A fitted model's guesses for real and hypothetical materials

Calculations on Be4Te3S (P-4m2) with ML-r²SCAN, quasi-harmonic to first order yield an average linear CTE at 300 K (r2SCAN) of 7.9 10⁻⁶/K.
Calculations on a Ca(111) coating on zinc blende-structured BP(110) with ML-r²SCAN+rVV10 (remark: this method failed a lab check) yield a work of separation W_sep of 2.15 J m-2.
Calculations on R-3m Ba2NF(0001) on Fm-3m CaS(100) with ML-r²SCAN+rVV10 with HSE06 band edges yield a valence band offset Ev(film) − Ev(substrate) of 1.76 eV.
With ML-DFT (r2SCAN), we obtain for a (10-11)-oriented YCuAl2 surface (P-62m) a work function Φ of 3.56 eV.
Calculations on the largely disordered HfY/a-Al2O3 interface, with 2 interfacial O atoms per nm² with ML-DFT (r2SCAN) (remark: a learned potential made the glass; this method failed a lab check) yield an effective work function of 3.29 eV.
With ML-r²SCAN+rVV10, we obtain for a Mg(0001) coating on Co2Si-structured Ni2Si(100) (remark: this method failed a lab check) a work of separation W_sep of 2.51 J m-2.
Calculations on Na2Sr3PaS6 (C2/m) with ML-r²SCAN+rVV10 yield an effective mass (holes) of 43 m₀.
With ML-r²SCAN+rVV10, we obtain for Cu4TeSe3 (Pmn21) an unscreened plasma frequency of 3.62 eV.
Calculations on a (10-16)-oriented Sc4TiTaTc4C10 surface (P-3m1) with ML-DFT (r2SCAN) yield a work function Φ of 3.85 eV.
Calculations on C_O in NbO(AsO4) (P4/n) with ML-hybrid DFT (HSE06) (remark: further charges may be stable) yield an ε(+/0) − Ev of 3.44 eV.
With ML-DFT (r2SCAN), we obtain for Y5Ni2Au3Pb5 (Imm2) a shear elastic modulus of 38.7 GPa.
With ML-DFT (r2SCAN), we obtain for (Al2O3)0.418(La2O3)0.221(HfO2)0.361 glass (remark: a learned potential made the glass) a static dielectric constant of 15.5.
With ML-HSE06 + SOC, we obtain for the InxGa1−xAs (x = 0.1875)/InxAl1−xAs (x = 0.25) interface (substrate: AlAs0.375P0.625(001)) (remark: this method failed a lab check) a conduction band offset Ec(second layer) − Ec(first layer) of 0.06 eV.
With ML-hybrid DFT (HSE06), we obtain for Sr3Y2Cu2PtO10 (C2/m) a predicted energy gap of 3.47 eV.
With ML-HSE06 + SOC, we obtain for the AlxGa1−xAs (x = 0.125)/In0.0625Al0.3125Ga0.625As interface (substrate: GaAs(001)) (remark: this method failed a lab check) a valence band offset Ev(first layer) − Ev(second layer) of 0.08 eV.
With ML-DFT (r2SCAN), we obtain for NdGa7Co9Ni20 (P-31m) a shear elastic modulus of 75 GPa.
Calculations on Na2MnVF6 (P21/c) with ML-hybrid DFT (HSE06) yield a predicted energy gap of 3.36 eV.
With ML-hybrid DFT (HSE06), we obtain for TlAcTe2 (Fm-3m) a predicted energy gap of 1.53 eV.
With ML-r²SCAN and HSE06, we obtain for Sr6MgAs2O12 (C2/m) a static dielectric constant κ of 16.4.
With ML-r²SCAN with HSE06 band edges, we obtain for PdSn4 in contact with InGaP2(110) (remark: this method failed a lab check) an n-type barrier height of 0.96 eV.
Calculations on Fm-3m Ag(100) on I4/mmm Nd2O2Te(103) with ML-r²SCAN+rVV10 with HSE06 band edges (remark: this method failed a lab check; 4f levels left out) yield an n-type barrier height of 0.99 eV.
Calculations on I-42d AgInS2(101) on P-6m2 GaSe(0001) with ML-r²SCAN+rVV10 with HSE06 band edges yield a valence band offset Ev(film) − Ev(substrate) of -0.49 eV.
With ML-r²SCAN+rVV10, we obtain for a tetragonal MgAs4(101)/TiO2(101) [P42/mnm] stack (remark: this method failed a lab check) a work of separation W_sep of 0.77 J m-2.
Calculations on neutral V_Mg in Mg2CoCuIr2 (Ama2) (Mg-rich conditions) with ML-DFT (r2SCAN) yield a formation energy of 2.41 eV.